* orthorhombic RuP2(101)/rhombohedral Bi2Se3(0001) interface: ML-r2SCAN+rVV10 with HSE06 band edges valence offset (film less substrate) 0.38 eV
* tetragonal K2MgH4(001)/cubic MgTe2(100) interface: ML-r2SCAN+rVV10 with HSE06 band edges valence offset (film less substrate) 0.51 eV
* tetragonal KAlF4(001)/rhombohedral AgInO2(01-12) interface: ML-r2SCAN+rVV10 with HSE06 band edges valence offset (film less substrate) -2.48 eV
* rhombohedral La4Ti3O12(01-12)/hexagonal ZnO(11-20) interface: ML-r2SCAN+rVV10 with HSE06 band edges valence offset (film less substrate) -0.28 eV
* β-BaO2H2(001)/cubic PbS(100) interface: ML-r2SCAN+rVV10 with HSE06 band edges valence offset (film less substrate) -2.86 eV
* tetragonal InGaAs2(100) [zincblende (110)]/cubic ZnSe(110) interface, coincidence cell 2: ML-r2SCAN+rVV10 with HSE06 band edges valence offset (film less substrate) 1.02 eV
* cubic GaP(111)B/cubic BaS(100) interface: ML-r2SCAN+rVV10 with HSE06 band edges valence offset (film less substrate) 1.36 eV
* sodalite-type Ca4Al6O13(100)/monoclinic HfSe3(001) interface: ML-r2SCAN+rVV10 with HSE06 band edges valence offset (film less substrate) -0.90 eV
* antifluorite Na2Te(110)/hexagonal AlN(11-20) interface: ML-r2SCAN+rVV10 with HSE06 band edges valence offset (film less substrate) 1.32 eV
* hexagonal MoSe2(0001)/orthorhombic Ca2Si(001) interface: ML-r2SCAN+rVV10 with HSE06 band edges valence offset (film less substrate) -0.95 eV
* orthorhombic HfGeTe4(010)/tetragonal Pb2ZrTiO6(100) [perovskite (110)] interface: ML-r2SCAN+rVV10 with HSE06 band edges valence offset (film less substrate) 1.87 eV
* R-3c NdAlO3(11-20) on P42/mnm MgSb2O6(100), fit 2: ML-r2SCAN+rVV10 with HSE06 band edges (remark: 4f levels left out) valence offset (film less substrate) 0.37 eV
* Pm-3m LaAlO3(110) on R-3m Ba3Nb2O8(0001): ML-r2SCAN+rVV10 with HSE06 band edges valence offset (film less substrate) 0.02 eV
* Cmc21 ZrGeTe4(010) on R-3m Ge4As2Te7(0001): ML-r2SCAN+rVV10 with HSE06 band edges valence offset (film less substrate) -0.20 eV
* cubic PbS(100)/orthorhombic Ca2SiO4(100) interface: ML-r2SCAN+rVV10 with HSE06 band edges valence offset (film less substrate) 2.85 eV
* tetragonal MgF2(101)/tetragonal BaSe3(100) interface: ML-r2SCAN+rVV10 with HSE06 band edges valence offset (film less substrate) -4.93 eV